These calculated values have been blurred a little, so none is exact

When Pt(i)^0 in HfSiO4 (space group I41/amd) (zircon-type) is calculated with approximate HSE06, the diffusion barrier (along [0 0 1]) is 0.89 eV.
When Ru interstitial in the +4 charge state in bixbyite In2O3 (unpaired electrons: 2) is calculated with approximate r2SCAN (remark: The lowest form's or the saddle's largest moves, in the smaller cell and then in HSE06, add up to over 0.8 Å, so HSE06's value is less sure), the hopping barrier for long-range diffusion (in all three dimensions) is 1.41 eV.
We ran approximate HSE06 on the Ge_Al-Si_Al pair in alpha-Al2O3 (space group R-3c) and found that its binding energy (attraction positive) for Ge_Al(-1) + Si_Al(-1) → Ge_Al–Si_Al(-2) is 1.65 eV.
We ran approximate HSE06 on the Sn_Hf-Sn_Hf pair in m-HfO2 and found that its binding energy of the neutral pair is -0.34 eV.